manganese cobalt antimonide Mn4CoSb4 (C2/m) by ML-r2SCAN → unscreened plasma frequency 3.35 eV
InGa2Bi2SbPt4 (R3m) by ML-r2SCAN → unscreened plasma frequency 5.41 eV
Sc2IrAu intermetallic (Fm-3m) by ML-r2SCAN → unscreened plasma frequency 5.90 eV
Ba2PdAl3 (R-3m) by ML-r2SCAN → unscreened plasma frequency 4.38 eV
lanthanum hydride LaH2 (Fm-3m) by ML-r2SCAN → unscreened plasma frequency 4.08 eV
Ba3CaCr2As6Pt8 (Amm2) by ML-r2SCAN → unscreened plasma frequency 2.35 eV
NiPdZn (Ama2) by ML-r2SCAN → unscreened plasma frequency 4.55 eV
SrCu2Mg intermetallic (P4/mmm) by ML-r2SCAN → unscreened plasma frequency 5.77 eV
potassium iron titanium selenide KFeTiSe3 (P21/m) by ML-r2SCAN+rVV10, from the Fermi surface → mean plasma frequency 0.70 eV
Y5MnAu4 intermetallic (P4/mmm) by ML-r2SCAN → unscreened plasma frequency 4.31 eV
TlInTaWO6 (C2/m) by ML-r2SCAN → unscreened plasma frequency 2.35 eV
AgMg2Zn9 intermetallic (R-3m) by ML-r2SCAN → unscreened plasma frequency 5.73 eV